orthorhombic Sc₂MnO₅ (211) (Pbam, #55) by ML-r²SCAN -> surface energy per unit area 1.39 J/m2